Provenance: each value below was estimated by a machine-learned model emulating the named method, and none was calculated or measured. Some random noise has been added.

The table lists the estimated r2SCAN segregation energy (best interface site versus semiconductor bulk, negative values favour pile-up) for an extra ruthenium atom between lattice sites at the interface of Ge(100) with an overlayer of Au (fcc) (remark: an idealized interface) as about -1.6 eV.
We report the estimated r2SCAN segregation energy (final minus initial energy as the dopant leaves the semiconductor interior for the best interface site) for the Al_i defect in the interfacial region of a-Hf0.6Mg0.4O1.6/Si(100) (remark: an idealized interface; a learned potential made the glass) as about -1.61 eV.
At the estimated r2SCAN level, the interfacial segregation energy (energy at the preferred interface site, taking the semiconductor interior as zero) for HfN on Si(110) with iron at an interstitial site at the interface (remark: an idealized interface) is -1.17 eV.
Note on an interface between NbB2 and Si(110) containing a single nickel interstitial (remark: an idealized interface): interface segregation energy with estimated r2SCAN is -1.5 eV.
Estimated r2SCAN puts the segregation energy (final minus initial energy as the dopant leaves the semiconductor interior for the best interface site) for interstitial nickel in the interfacial region of Pd2As/Si(100) (remark: an idealized interface) at about -1.0 eV.
Estimated r2SCAN predicts the best-site segregation energy for a substitutional antimony atom sitting between the ScAg (relaxed from COD 1509537) film and the Si(110) surface (remark: an idealized interface) to be about -1.4 eV.
The estimated r2SCAN result for the dopant segregation energy (positive if the dopant prefers the semiconductor interior to every interface site) of a-Ga0.7La0.3O1.5 on Si(100) with the Nb_i defect at the interface (remark: an idealized interface; a learned potential made the glass) is 0.2 eV.
With the estimated r2SCAN functional, the solute segregation energy (energy with the dopant at its preferred interface site less that with it in the semiconductor) for arsenic on the Ge sublattice at the buried interface of a-TiZrO4-covered Ge(100) (remark: an idealized interface; a learned potential made the glass) works out to about -0.4 eV.
